Predictions of a model fitted to DFT for known or invented materials (not first-principles results)

Al3CdSb5 (Pna21, no. 33); ML-r2SCAN+rVV10; bulk modulus: 49 GPa
Zn3Hf/a-HfO2 stack; ML-DFT-r2SCAN (remark: a learned potential made the glass; this method failed a lab check); effective work function: 3.7 eV
Fe2MnTe3 (P21/m, no. 11); ML-r2SCAN+rVV10 (remark: without LO-TO splitting); ω_max(Γ): 249 1/cm
Zr4C3 (C2/m, no. 12), (100) slab; ML-RPBE; energy of hydrogen adsorption with the revised Perdew–Burke–Ernzerhof (RPBE) functional: -1.3 eV
TiP2S6(110) with a TiAlN2(001) [rock salt (100)] overlayer; ML-r2SCAN+rVV10 with HSE06 band edges (remark: this method failed a lab check); Schottky barrier Φ_n: 0.6 eV
Mn3As4S3Br3 (Pnma), Sb on Br's site; ML-DFT-HSE06 (remark: further charges may be stable); (0/−1) CTL above the VBM: 1.1 eV
Al2CaSi2 (Cmcm, no. 63); ML-DFT-r2SCAN; enthalpy of formation: -0.2 eV/atom
Cd2Lu2Si2Te (R-3m, no. 166); ML-r2SCAN+rVV10; G: 34 GPa
ZrSr3Se5 (I41/a, no. 88); ML-DFT-r2SCAN; predicted electronic band gap: 1.4 eV
BaLiAs (P-6m2, no. 187), Se_As; ML-r2SCAN+rVV10 with HSE06 band edges (remark: further charges may be stable); (+1/0) CTL above the VBM: 1.1 eV
wurtz-stannite CZSiS, Fe_Zn, in the growth that favours it most; ML-r2SCAN with HSE06 band edges (remark: further charges may be stable); formation energy with the Fermi level at midgap: 0.1 eV
Pd5Sn8Ni4Ca8Sr2 (P3m1, no. 156); ML-DFT-r2SCAN; bulk modulus: 56 GPa